These calculated values have been blurred a little, so none is exact.

Within approximate PBE0, the charge-state transition level (2-/3-) referenced to the VBM for the complex formed by yttrium incorporated on the hafnium sublattice and titanium incorporated on the hafnium sublattice (Y_Hf–Ti_Hf) in ferroelectric orthorhombic hafnium(IV) oxide comes to about 5.55 eV.
Modelling the complex formed by interstitial fluorine and a germanium vacancy (F_i–Va_Ge) in diamond-cubic germanium (Fd-3m) with approximate hybrid DFT (HSE06), one finds that the charge-state transition level (2-/3-) referenced to the VBM is about 0.57 eV.
When PtS2 monolayer in contact with Sn(100) is treated with approximate r2SCAN+rVV10, the unrelaxed work of adhesion is about 1.12 J/m2.
The approximate PBE0 data give the binding energy (positive means attraction) for (Mg_Si-P_Si) (q = +1) from Mg_Si (q = 0) + P_Si (q = +1) for the complex formed by phosphorus incorporated on the silicon sublattice and magnesium incorporated on the silicon sublattice (P_Si–Mg_Si) in β-trisilicon tetranitride as about 0.88 eV.
For a system consisting of an Al contact on ZnSe(110) (remark: this method failed a lab check: a barrier's change between two contacts on one III–V crystal; this method failed a lab check: a barrier's change between two nitrides or other such compounds on Si or Ge), the approximate r2SCAN with HSE06 band edges n-SBH is 0.05 eV.
Next is F_i migration in θ-aluminum(III) oxide (-1 charge state), where approximate DFT (r2SCAN) puts the upper-bound migration barrier for 2D percolation within the (0 0 1) plane at about 1.72 eV.
Approximate r2SCAN with HSE06 band edges predicts the n-SBH for an Ir2Si contact on Ge(111) to be 1.07 eV.
The predicted Q (diffusion) for Va_Nb-mediated Ru_Nb diffusion in bcc columbium, using approximate DFT (r2SCAN), is 4.23 eV.
Here the metastable charge-state transition level (-/2-) under the CBM for the complex formed by nitrogen incorporated on the tellurium sublattice and chlorine incorporated on the tellurium sublattice (N_Te–Cl_Te) in sphalerite zinc telluride (remark: the host may rearrange around Cl_Te–N_Te(-2)) is given by approximate hybrid DFT (HSE06) as about 1.17 eV.
In the case of the complex formed by substitutional tin and substitutional arsenic (Sn_C–As_C) in cubic diamond (carbon) (remark: As_C–Sn_C(0) may not be converged), the binding energy (positive means attraction) for (As_C-Sn_C) (q = 0) from As_C (q = 0) + Sn_C (q = 0) from approximate hybrid DFT (HSE06) is -2.55 eV.
